Estimates, from a fitted model

# ML-estimated refraction index; ML-estimated heat of formation [eV/atom]; ML-estimated band gap energy [eV]; ML-estimated linear thermal expansion coefficient [10⁻⁶/K]; ML-estimated thermal conductivity [W/(m K)]
CoClO4 (Pnma), 1.66 -0.53 4.32 22 2.37
CdSe₀.₉Te₀.₁ (P6₃mc, hexagonal), 2.55 -0.70 1.62 4.1 2.88
Cs₆PSe₅I, 1.95 -1.28 2.55 33 0.401
Y₂ZnTe₂N₂O₁₄, 1.82 -1.69 3.80 13 1.86
GaSe0.1Te0.9, 3.16 -0.56 1.57 14 4.46
Co0.279Ni0.031Sr0.38Ba0.31F2, 1.49 -3.58 4.26 18 1.46
Ca3La2Co5Si6O24, 1.82 -2.85 3.48 10 2.56
MnSiNiS₄, 2.67 -0.82 1.85 12 1.99
thallium metaphosphate, 1.78 -2.00 4.83 24 1.36
K₄AlSbO₆, 1.66 -2.21 4.11 20 1.46
BrFZn, 1.76 -1.85 5.29 20 1.93
NaFe3O5, 2.31 -1.74 1.81 12 6.4
WPH₃O₇, 1.72 -1.81 4.12 21 2.35
Mn0.98Fe0.01Sn0.97Sc0.028Yb0.012B2O6, 1.84 -2.37 3.36 7.0 7.5
CsAuC₂N₂, 1.67 0.00 3.81 24 1.42
K₀.₉Na₀.₁FeS₂O₈, 1.69 -1.77 2.58 14 3.30